# A fitted model's guesses for materials that may not exist (not simulated directly)

germanium-arsenic-tellurium-selenium glass (17 at.% Ge, 18 at.% As, 15 at.% Te and 50 at.% Se) was studied in ML-DFT-r2SCAN (remark: a learned potential made the glass), where its total dielectric constant (electronic + ionic) equals 11.3.
An Al atom occupying a Zn lattice site (AlZn) in OZn (P63mc) was studied in ML-DD-RSH-CAM (remark: further charges may be stable), where its (1−/0) acceptor level above the valence band equals 4.68 eV.
Within an ML model of the study of adsorption in HSE06+D4 (starting from r2SCAN's structures), the (10-10) facet of NNb (P63/mmc) is found to have a sulfur adsorption energy E_ads at the HSE06-D4 level of -3.12 eV.
AlNiO4Zn (C2/c) was studied in ML-DFT-HSE06, where its ε_inf equals 4.56.
Ta17.8P8.5W2O71.7 glass was studied in ML-r2SCAN+rVV10 (remark: a learned potential made the glass), where its gravimetric density equals 5.78 g/cc.
Within an ML model of a learned potential, amorphous As11Ga70S19 is found to have a specific mass of 4.47 g/cc.
The (0 2 3) facet of AgAu2Ca (Cmcm) was studied in ML-DFT-r2SCAN, where its workfunction equals 3.66 eV.
Within ML-r2SCAN+rVV10, amorphous Ti79Ta18Ba3 oxide (remark: a learned potential made the glass) is found to have a gravimetric density of 4.90 g/cc.